Estimated by a model fitted to DFT

Q: What does ML-predicted r²SCAN+rVV10 give for the I4/mmm WSi₂(101)/Im3̄m Fe(110) interface?
A: The work of separation is 4.19 J/m².